{"formula": "MgZnS2", "sg": "Pna21", "case": "(210) surface", "xc": "ML-r2SCAN+rVV10", "surface energy [J/m2]": 0.7}
{"formula": "Al4C2SeS", "sg": "I-4", "case": "Si replacing Al (Si_Al)", "xc": "ML-r2SCAN with HSE06 band edges", "remark": "further charges may be stable", "transition level above valence band (0/-1) [eV]": 2.5}
{"formula": "BaCu3Sn4O12", "sg": "Im-3", "case": "at T = 300 K", "xc": "ML-r2SCAN", "isotopically pure lattice thermal conductivity [W/(m K)]": 16}
{"formula": "glassy SnO2-WO3-In2O3 (26 mol% WO3 and 4.2 mol% In2O3, balance SnO2)", "xc": "ML-r2SCAN with HSE06's shift", "remark": "a learned potential made the glass; this method failed a lab check", "estimated Tauc gap [eV]": 3.4}
{"formula": "Ba4As2O", "sg": "I4/mmm", "xc": "ML-HSE06", "estimated band gap [eV]": 1.3}
{"formula": "ordered Sr0.75Ca0.25Se", "sg": "Cmmm", "case": "Zn replacing Se (Zn_Se)", "xc": "an ML model of the study of a defect (r2SCAN+rVV10, against HSE06's band edges)", "remark": "further charges may be stable", "defect's formation energy in mid-gap, under the growth that favours it [eV]": 2.0}
{"formula": "amorphous Hf50Ti28Al22 oxide", "xc": "ML-r2SCAN", "remark": "a learned potential made the glass", "static dielectric constant": 19}
{"formula": "amorphous Si91Al5Mg4 oxide", "xc": "ML-r2SCAN", "remark": "a learned potential made the glass", "formation energy [eV/atom]": -2.9}
{"formula": "ZnPd(CN)4", "sg": "P4_2/mcm", "case": "(111) face, from the bulk band edges", "xc": "ML-HSE06", "ionization energy [eV]": 8.5}
{"formula": "amorphous Co63Hf16Nb18Si3", "xc": "ML-r2SCAN", "remark": "a learned potential made the glass", "density [g/cm³]": 10.2}
{"formula": "La3TaO7", "sg": "P-1", "xc": "ML-GW (G0W0@r2SCAN)", "estimated band gap [eV]": 5.7}
{"formula": "β-Al1.25In0.25Ga0.5O3–β-Al1.25Ga0.75O3 heterointerface on β-Al0.25Ga1.75O3(001)", "xc": "an ML model of a dielectric-dependent hybrid + spin-orbit coupling", "remark": "this method failed a lab check", "electron barrier from the first layer into the second [eV]": 0.5}
{"formula": "cubic ErSb(100)/cubic InP(110) stack", "xc": "ML-r2SCAN+rVV10 with HSE06 band edges", "remark": "this method failed a lab check; 4f levels left out", "electron barrier [eV]": 0.4}
{"formula": "Ba2AgRh", "sg": "P-3m1", "case": "(10-10) face", "xc": "ML-r2SCAN", "surface energy [J/m2]": 0.5}
{"formula": "Cs2AgScF6", "sg": "Fm-3m", "case": "Co replacing Sc (Co_Sc)", "xc": "ML-r2SCAN with HSE06 band edges", "remark": "further charges may be stable", "transition level above valence band (0/-1) [eV]": 2.6}
{"formula": "ordered Mg0.5Zn0.5Se", "sg": "R3m", "case": "migration of the Se interstitial, path: the easiest", "xc": "ML-r2SCAN+rVV10 on a learned potential's paths", "migration barrier [eV]": 0.3}